Estimates, from a fitted model

For each compound: ML-estimated band gap [eV]; ML-estimated heat conductivity [W/(m K)]
Sr$_3$RhCO$_3$F$_7$, 3.23, 0.9
CdAl$_4$Sb$_4$S, 1.47, 4.4
Lu$_{0.32}$Ho$_{0.68}$VO$_4$, 3.67, 6.5
Cu$_2$ZnI$_4$, 3.18, 1.3
SiSeOs, 1.17, 13
NaSiBrO$_5$, 5.36, 2.2
CuAsS3, 1.74, 1.9
RuPbSe [P2$_1$/c], 0.28, 2.4
Li$_6$CdPd$_3$Sn$_3$O$_{13}$, 2.07, 3.0
Ga$_{1.02}$Sb$_{0.98}$Te$_{0.015}$, 0.70, 22
Sr$_2$CdS$_3$, 3.12, 1.6
SiP$_{0.93}$As$_{0.07}$, 1.85, 15
PbNd2CoO5, 1.94, 1.8
Ag$_{2.1}$Li$_{0.9}$AsSe$_4$, 1.54, 0.43
P$_2$AlAgSe$_6$, 2.15, 1.5
Rb$_8$Ba$_6$Fe$_2$Si$_2$O$_9$, 1.25, 0.9
Na0.3Li1.7O, 6.28, 6.9
BaInAgSnSe4, 1.42, 0.48
SrSiCl4O2, 5.53, 1.2
CsTb(BrO$_3$)$_4$, 5.02, 1.1
Cs2NiSe2, 1.71, 0.8
PbS$_{0.2}$Se$_{0.8}$, 0.24, 1.4
GaAgAs [F$\bar{4}$3m], 0.51, 1.6
Zn$_{1.1}$Ga$_{1.8}$Si$_{0.005}$Ge$_{0.095}$O$_4$ [Fd$\bar{3}$m], 4.53, 7.3